Within ML-HSEsol, Tl₂TiO₃ (space group Cmc2₁, no. 36) is found to have a predicted band gap with spin-orbit coupling of 3.04 eV.

La₂ScMoO (space group P4/mmm, no. 123) was studied in ML-r²SCAN, where its Debye temperature equals 297 K.

Within ML-r2SCAN+U shifted to the HSE06 gap, RaAlF₅ (space group C2/m, no. 12) is found to have an efficiency of an ideal solar cell 0.5 μm thick by direct absorption of 0.1 %.

Within ML-r²SCAN, SrPd4As2 (space group I4/mcm) is found to have a resistivity times mean free path along worst axis of 21.7 ×10⁻¹⁶ Ω m².